Surrogate-model predictions

Within estimated HSE, the cobalt–copper complex (Co_i–Cu_i) in sapphire (Al2O3) (remark: shallow levels aren't counted) is found to have a (+2/+1) level relative to the valence band maximum of 6.12 eV.

Within ML-HSE, Se on Si's site next to interstitial C in 4H-SiC (P63mc) is found to have a complex binding energy for (Se_Si-C_i)^{0} from Se_Si^{0} + C_i^{0} (> 0 is attractive) of 2.89 eV.

Within ML-HSE, the potassium–manganese complex (K_i–Mn_i) in zinc-blende GaAs (#216) is found to have a complex binding energy for EF at the VBM (> 0 is attractive) of -0.43 eV.

Interstitial tantalum (Ta_i) diffusion in zinc-blende CdTe (#216) (charge state +1) was studied in estimated r²SCAN, where its migration barrier equals 1.1 eV.

Within estimated HSE, the arsenic–copper complex (As_O–Cu_i) in baddeleyite-type HfO2 (remark: shallow levels aren't counted) is found to have a (+4/+3) level relative to the valence band maximum of 1.76 eV.

The complex formed by interstitial chromium and interstitial vanadium in diamond cubic Si was studied in ML-estimated HSE, where its complex binding energy for (Cr_i-vanadium_i)^{+2} from Cr_i^{+1} + vanadium_i^{+1} (> 0 is attractive) equals 0.33 eV.

Within ML-HSE, Be on Ge's site next to C on Ge's site in alpha-quartz GeO2 (P3121) is found to have a complex binding energy for (Be_Ge-C_Ge)^{+2} from Be_Ge^{+1} + C_Ge^{+1} (> 0 is attractive) of 0.9 eV.

The beryllium–vacancy complex (Be_Si–V_Ge) in zinc-blende SiGe (#216) (ordered alloy) was studied in estimated HSE (remark: shallow levels aren't counted), where its (0/−1) level relative to the valence band maximum equals 0.15 eV.

Within ML-HSE, the copper–vacancy complex (Cu_La–V_O) in A-type La2O3 (remark: shallow levels aren't counted) is found to have a (−3/−4) level's depth below the conduction band minimum of 0.2 eV.

Within ML-estimated HSE, the copper–sodium complex (Cu_i–Na_i) in zircon (ZrSiO4) is found to have a complex binding energy for neutral defects (> 0 is attractive) of 2.01 eV.

The nitrogen–zinc complex (N_C–Zn_C) in cubic diamond (C) was studied in estimated HSE (remark: shallow levels aren't counted), where its (0/−1) level's depth below the conduction band minimum equals 3.53 eV.

The carbon–gallium complex (C_Al–Ga_Al) in 2H-AlN was studied in ML-predicted HSE (remark: shallow levels aren't counted), where its (+2/+1) level relative to the valence band maximum equals 0.29 eV.

Within ML-HSE, vacancy-mediated iodine diffusion on the tellurium sublattice in zinc-blende ZnTe (#216) (charge state -1) is found to have a migration barrier of 2.33 eV.

Within surrogate HSE, interstitial tantalum (Ta_i) diffusion in bulk 2H-WSe2 (#194) (charge state -1) is found to have a migration barrier of 1.64 eV.

Within estimated HSE, the lithium–vacancy complex (Li_Ga–V_Ga) in wurtzite GaN (remark: shallow levels aren't counted) is found to have a (+1/0) level relative to the valence band maximum of 0.72 eV.

Within surrogate HSE, interstitial tantalum (Ta_i) diffusion in bulk 2H-MoS2 (#194) (charge state +2) is found to have a migration barrier of 1.55 eV.